Predictions of a model fitted to DFT for known or invented materials

[ML-r2SCAN meta-GGA] BaCd3 (P63/mmc): ħω_p,min = 3.4 eV
[ML-r2SCAN+rVV10 with HSE06 band edges] HfS2 (P63/mmc), Ce on Hf's site, in the growth that favours it most (remark: further charges may be stable): formation energy at the VBM for charge state 0 = 1.1 eV